Values estimated by a neural network for materials that may not exist (not simulated directly):

Crystal & Functional & Schottky barrier height for electrons [eV] \\
\hline
film of Mo(110) on PbO(001) & ML-r2SCAN+rVV10 with HSE06 band edges & 0.60 \\
film of Mo(110) on Cu2O(111) & ML-r2SCAN+rVV10 with HSE06 band edges & 0.98 \\
film of NiAl(110) on LiTaO3(11−20) & ML-r2SCAN+rVV10 with HSE06 band edges & 1.14 \\
film of Cu(001) on SrO(001) & ML-r2SCAN+rVV10 with HSE06 band edges & 2.20 \\
film of Pb(001) on YF3(111) & ML-r2SCAN+rVV10 with HSE06 band edges & 4.05 \\
film of Ta(110) on NaTaO3(120) & ML-r2SCAN+rVV10 with HSE06 band edges & -0.03 \\
film of Zr(0001) on LaAlO3(10−14) & ML-r2SCAN+rVV10 with HSE06 band edges & 0.94 \\
film of Ti(0001) on YF3(111) & ML-r2SCAN+rVV10 with HSE06 band edges & 3.09 \\
film of Cd(0001) on Sc2Si2O7(110) & ML-r2SCAN+rVV10 with HSE06 band edges & 1.62 \\
film of Al3Sc(111) on Sr2TiO4(001) & ML-r2SCAN+rVV10 with HSE06 band edges & -0.09 \\
film of Cd(0001) on Y2SiO5(−111) & ML-r2SCAN+rVV10 with HSE06 band edges & 2.81 \\
film of Os(0001) on quartz-type GeO2(0001) & ML-r2SCAN+rVV10 with HSE06 band edges & 0.94 \\